Machine-learning estimates, not calculations

m-HfO2, pair made of vanadium at an interstitial site and lithium at an interstitial site; ML-HSE06 hybrid DFT (remark: shallow levels aren't counted); transition level above valence band (-1/-2) 5.63 eV
monoclinic ZrO2 (P21/c), Fe on Zr's site next to Sr on Zr's site; surrogate HSE06 hybrid DFT (remark: shallow levels aren't counted); transition level above valence band (0/-1) 1.15 eV
hexagonal La2O3, nearest-neighbor S_O–As_La pair; ML-estimated HSE06 hybrid DFT (remark: shallow levels aren't counted); transition level above valence band (0/-2) 3.77 eV
ceria (CeO2), nearest-neighbor Sc_Ce–Ba_Ce pair; estimated HSE06 hybrid DFT (remark: shallow levels aren't counted); transition level above valence band (0/-1) 0.95 eV
2H-WSe2, nearest-neighbor Sr_W–Al_W pair; ML-HSE06 hybrid DFT (remark: shallow levels aren't counted); transition level above valence band (-2/-3) 1.01 eV
bixbyite In2O3 (Ia-3), Li on In's site next to Sn on In's site; ML-estimated HSE06 hybrid DFT (remark: shallow levels aren't counted); transition level above valence band (+1/0) 0.71 eV
hexagonal GaN, nearest-neighbor O_N–Mo_Ga pair; ML-estimated HSE06 hybrid DFT (remark: shallow levels aren't counted); transition level above valence band (+4/+3) 0.05 eV
w-AlN, nearest-neighbor H_i–Sn_Al pair; ML-estimated HSE06 hybrid DFT (remark: shallow levels aren't counted); transition level above valence band (+2/0) 2.44 eV
2H-MoS2 (P6_3/mmc, No. 194), nearest-neighbor O_i–Y_Mo pair; estimated HSE06 hybrid DFT (remark: shallow levels aren't counted); transition level above valence band (-1/-2) 0.8 eV
4H-SiC (P63mc), F on C's site next to interstitial Be; ML-predicted HSE06 hybrid DFT (remark: shallow levels aren't counted); transition level above valence band (0/-1) 2.83 eV
tetragonal TiSrO3 (I4/mcm, No. 140), nearest-neighbor Re_Sr–La_Sr pair; ML-predicted HSE06 hybrid DFT (remark: shallow levels aren't counted); transition level above valence band (+4/+3) 1.76 eV
rutile TiO2, nearest-neighbor Co_i–I_O pair; estimated HSE06 hybrid DFT (remark: shallow levels aren't counted); transition level above valence band (+4/+3) 0.97 eV